Predictions of a model fitted to DFT for materials that may not exist (not calculations).

ML-DFT-r2SCAN run on Y3PN5 (P42/nmc) finished: elastic constant C66 = 88.8 GPa
ML-DFT-r2SCAN run on Ni4NbSi3 (Pmmm) finished: elastic constant C66 = 109.1 GPa
ML-DFT-r2SCAN run on V3Pd4Sn4 (P2) finished: elastic constant C66 = 47.3 GPa
ML-DFT-r2SCAN run on TiTa2C2 (C2/c) finished: elastic constant C66 = 100.7 GPa
ML-r2SCAN+U run on Li2CdIrO6 (P21/c) finished: elastic constant C66 = 40.5 GPa
ML-DFT-r2SCAN run on PtNiLi (Pnma) finished: elastic constant C66 = 70.9 GPa
ML-DFT-r2SCAN run on Ca6InHg (P42/n) finished: elastic constant C66 = 19.6 GPa
ML-DFT-r2SCAN run on Ba2MnAlS5 (Cmc21) finished: elastic constant C66 = 24.5 GPa
ML-DFT-r2SCAN run on Sr2YBiSe5 (P-1) finished: elastic constant C66 = 27.3 GPa
ML-r2SCAN+rVV10 run on B7H6N4NiS2 (P21/c) finished: elastic constant C66 = 23.0 GPa
ML-DFT-r2SCAN run on BaZnAl2Si (Imm2) finished: elastic constant C66 = 47.7 GPa
ML-r2SCAN+rVV10 run on C8H9BrO2 (Cmc21) finished: elastic constant C66 = 4.3 GPa